| formula | symmetry | theory | ε(0) |
|---|---|---|---|
| Fr2 Te1 | P6₃/mmc | ML-r²SCAN and r²SCAN+rVV10 | 9 |
| Rb2AgLuF6 | P21/c | ML-HSE06 | 9 |
| Li1 Nd1 O8 W2 | I4̄ | ML-r²SCAN | 12 |
| Ca7 O12 Ru2 | R32 | ML-r²SCANh | 16 |